Compound; Theory; Remark; Mass per unit volume [g/cm^3]
amorphous Hf55La29Sr13Te3 oxide; ML-r2SCAN+rVV10; a learned potential made the glass; 7.59